Predictions of a model fitted to DFT (not first-principles results):

Crystal  Theory  Remark  Result
(Ba,B)O_x-inserted amorphous SiO2/HfO2 (inserted cations: 75% Ba, 25% B)  ML-DFT (r2SCAN)  a learned potential made the glass; this method failed a lab check; the HfO2 is largely crystalline  threshold shift -1.221 V
amorphous Si18.2Ti12.9Ta2O67  ML-r2SCAN with HSE06's shift  a learned potential made the glass; this method failed a lab check  estimated Tauc gap 4.61 eV